# Predictions of a model fitted to DFT for real and hypothetical materials

We ran ML-r2SCAN+rVV10 with HSE06 band edges on ML HfS2 supported on Ti (0001) (remark: this method failed a lab check) and found that its n-type SBH is 0.56 eV.
When ML HfS2 supported on In (101) is calculated with ML-r2SCAN+rVV10 with HSE06 band edges (remark: this method failed a lab check), the n-type SBH is 0.24 eV.
When monolayer BiOI on Ir(100) is calculated with ML-r2SCAN+rVV10 with HSE06 band edges (remark: this method failed a lab check), the n-type SBH is -0.34 eV.
We ran ML-r2SCAN+rVV10 with HSE06 band edges on ML TiS3 supported on VS2 (remark: this method failed a lab check) and found that its n-type SBH is 0.80 eV.
We ran ML-r2SCAN+rVV10 with HSE06 band edges on monolayer SnS2 on Td-WTe2 (remark: this method failed a lab check) and found that its n-type SBH is 0.26 eV.
When ML MoSSe (S side down) supported on VTe2 is calculated with ML-r2SCAN+rVV10 with HSE06 band edges (remark: this method failed a lab check), the n-type SBH is 0.53 eV.
We ran ML-r2SCAN+rVV10 with HSE06 band edges on monolayer GaS on Ag(100) (remark: this method failed a lab check) and found that its n-type SBH is 0.45 eV.
We ran ML-r2SCAN+rVV10 with HSE06 band edges on monolayer α-In2Se3 (tetrahedral In down) on 1T-TaSe2 (remark: this method failed a lab check) and found that its n-type SBH is 0.92 eV.
We ran ML-r2SCAN+rVV10 with HSE06 band edges on ML GeS supported on TiN (110) (remark: this method failed a lab check) and found that its n-type SBH is 1.23 eV.
When ML Bi2Se3 supported on HfN (100) is calculated with ML-r2SCAN+rVV10 with HSE06 band edges (remark: this method failed a lab check), the n-type SBH is -0.88 eV.
We ran ML-r2SCAN+rVV10 with HSE06 band edges on monolayer GeSe on Ru(11-20) (remark: this method failed a lab check) and found that its n-type SBH is 0.86 eV.
We ran ML-r2SCAN+rVV10 with HSE06 band edges on ML WSSe (S side down) supported on TiTe2 (remark: this method failed a lab check) and found that its n-type SBH is 0.96 eV.
When ML arsenene supported on Mo (110) is calculated with ML-r2SCAN+rVV10 with HSE06 band edges (remark: this method failed a lab check), the n-type SBH is 0.83 eV.
When ML GeS supported on Ga (010) is calculated with ML-r2SCAN+rVV10 with HSE06 band edges (remark: this method failed a lab check), the n-type SBH is 1.03 eV.
We ran ML-r2SCAN+rVV10 with HSE06 band edges on ML PdS2 supported on Re (0001) (remark: this method failed a lab check) and found that its n-type SBH is 0.92 eV.
We ran ML-r2SCAN+rVV10 with HSE06 band edges on ML Bi2Te3 supported on Au (110) (remark: this method failed a lab check) and found that its n-type SBH is -0.67 eV.
When ML SnSe2 supported on As (0001) is calculated with ML-r2SCAN+rVV10 with HSE06 band edges (remark: this method failed a lab check), the n-type SBH is 0.13 eV.
When ML MoSSe (Se side down) supported on VS2 is calculated with ML-r2SCAN+rVV10 with HSE06 band edges (remark: this method failed a lab check), the n-type SBH is 1.66 eV.
When ML TiS3 supported on AuIn2 (111) is calculated with ML-r2SCAN+rVV10 with HSE06 band edges (remark: this method failed a lab check), the n-type SBH is 0.17 eV.
When ML SnS2 supported on Ti (10-11) is calculated with ML-r2SCAN+rVV10 with HSE06 band edges (remark: this method failed a lab check), the n-type SBH is 0.81 eV.
When monolayer WSe2 on Cu3Au(111) is calculated with ML-r2SCAN+rVV10 with HSE06 band edges (remark: this method failed a lab check), the n-type SBH is 0.73 eV.
When ML GaTe supported on Cd (10-10) is calculated with ML-r2SCAN+rVV10 with HSE06 band edges (remark: this method failed a lab check), the n-type SBH is 0.53 eV.
We ran ML-r2SCAN+rVV10 with HSE06 band edges on ML ZrNCl supported on PtTe (remark: this method failed a lab check) and found that its n-type SBH is 0.29 eV.
We ran ML-r2SCAN+rVV10 with HSE06 band edges on monolayer MoSSe (S side down) on PtTe (remark: this method failed a lab check) and found that its n-type SBH is 0.55 eV.
We ran ML-r2SCAN+rVV10 with HSE06 band edges on ML α-In2Se3 (octahedral In down) supported on Ti3C2Cl2 (remark: this method failed a lab check) and found that its n-type SBH is -0.19 eV.
When ML phosphorene supported on Ir (100) is calculated with ML-r2SCAN+rVV10 with HSE06 band edges (remark: this method failed a lab check), the n-type SBH is 0.28 eV.
We ran ML-r2SCAN+rVV10 with HSE06 band edges on ML WSSe (S side down) supported on HfTe2 (remark: this method failed a lab check) and found that its n-type SBH is 0.84 eV.
When ML WSSe (S side down) supported on Cu (100) is calculated with ML-r2SCAN+rVV10 with HSE06 band edges (remark: this method failed a lab check), the n-type SBH is 0.50 eV.
When ML Sb2Te3 supported on Ag (100) is calculated with ML-r2SCAN+rVV10 with HSE06 band edges (remark: this method failed a lab check), the n-type SBH is -0.30 eV.
We ran ML-r2SCAN+rVV10 with HSE06 band edges on ML PtTe2 supported on CuZn (110) (remark: this method failed a lab check) and found that its n-type SBH is 0.75 eV.
We ran ML-r2SCAN+rVV10 with HSE06 band edges on ML WSSe (S side down) supported on CoSi2 (111) (remark: this method failed a lab check) and found that its n-type SBH is 1.10 eV.
When monolayer SnS on Sb(0001) is calculated with ML-r2SCAN+rVV10 with HSE06 band edges (remark: this method failed a lab check), the n-type SBH is 1.09 eV.